Q: What does ML-DFT-r2SCAN give for a (210) slab of KRaLaWO6 (space group F-43m, cubic)?
A: The ionization potential (IP) is 4.5 eV.